Properties predicted by machine learning for real and hypothetical materials (not simulated directly)

ML-HSE06 hybrid DFT run on AlGa2InO6 (C2/c) finished: predicted band gap E_g = 3.82 eV
ML-r2SCAN meta-GGA run on AgZr5Hf2N4 (P4) finished: bulk resistivity at room temperature = 49 μΩ·cm
ML-r2SCAN with HSE06 band edges run on AlN (10-10)–HfH2 interface (remark: this method failed a lab check) finished: n-type Schottky barrier = 2.29 eV
an ML model of a dielectric-dependent hybrid + SOC run on interface of SrxCa1−xSnO3 (x = 0.5) with BaxSr1−xTiO3 (x = 0.5) on a (001) PbZr0.25Ti0.75O3 substrate (remark: this method failed a lab check) finished: band offset CBM(Ba0.5Sr0.5TiO3) − CBM(Sr0.5Ca0.5SnO3) = -0.44 eV
ML-r2SCAN meta-GGA run on SrZn2 (C2/m) finished: formation energy from the elements = -0.24 eV/atom
ML-r2SCAN with HSE06 band edges run on SbO5SF (P2_1/c), point defect F_S, at the defect's most favorable μ limit (remark: further charges may be stable) finished: ΔH_f (E_F = E_VBM + E_g/2) = 6.32 eV
ML-r2SCAN+D3 run on non-crystalline germanium-silicon-tellurium (24 at.% Ge, 12 at.% Si and 64 at.% Te) (remark: a learned potential made the glass) finished: energy of formation per atom = 0.05 eV/atom
ML-HSE06 with spin-orbit coupling where it matters, averaged at 300 K, over all directions run on PuUK2N4 (P2/m) finished: avg. m_h* at the HSE06 level = 1.49 mₑ
an ML model of a dielectric-dependent hybrid + SOC run on interface of KTaxSb1−xO3 (x = 0.25) with Sr0.5Pb0.5Zr0.5Hf0.5O3 on a (001) KTa0.25Sb0.75O3 substrate (remark: this method failed a lab check) finished: band offset VBM(KTa0.25Sb0.75O3) − VBM(Sr0.5Pb0.5Zr0.5Hf0.5O3) = -1.59 eV
ML-r2SCAN meta-GGA run on Mg2PN3 (C2/c), (10-1) surface finished: surface formation energy = 1.28 J m-2
ML-r2SCAN+rVV10 with HSE06 band edges run on TiSb2 (101) [I4/mcm] contact on Ac2O3 (0001) [P-3m1] (remark: this method failed a lab check) finished: n-type Schottky barrier = 1.66 eV
ML-r2SCAN+rVV10 with HSE06 band edges run on P63/mmc Ta2GaC(0001) on I4/mmm Sr3Ti2O7(001) (remark: this method failed a lab check) finished: n-type Schottky barrier = -0.08 eV